{"formula": "Cu2MgSiSeS3", "sg": "No. 8", "case": "point defect V_Se, growth conditions giving the lowest defect formation energy", "xc": "ML-r2SCAN with HSE06 band edges", "remark": "further charges may be stable", "formation energy with Fermi level at valence band top (charge 0) [eV]": 2.4}
{"formula": "lanthanum yttrium chromium phosphide LaYCr4P4", "sg": "No. 123", "xc": "ML-DFT-r2SCAN", "Poisson ratio": 0.25}
{"formula": "calcium platinum telluride Ca5PtTe4", "sg": "No. 65", "xc": "ML-r2SCAN+rVV10", "longitudinal sound speed [km/s]": 3.9}
{"formula": "intermetallic WFe", "sg": "No. 141", "case": "neutral point defect V_Fe, Fe-rich conditions", "xc": "ML-DFT-r2SCAN", "unrelaxed formation energy [eV]": 2.2}
{"formula": "calcium bismuth sulfide Ca7Bi2S2", "sg": "No. 44", "xc": "ML-DFT-r2SCAN", "elastic constant (C66) [GPa]": 28}
{"formula": "manganese hafnium tin oxide Mn2HfSnO6", "sg": "No. 2", "xc": "ML-r2SCAN+U shifted to the HSE06 gap", "onset of direct absorption at 1 per μm [eV]": 4.0}
{"formula": "film of InS(010) on trigonal La2O3(0001)", "xc": "ML-r2SCAN+rVV10 with HSE06 band edges", "conduction offset (film less substrate) [eV]": -2.2}
{"formula": "cesium thorium tungsten oxide Cs2ThW3O12", "sg": "No. 166", "xc": "ML-DFT-r2SCAN", "hole mass (along c) [m_e]": 1.5}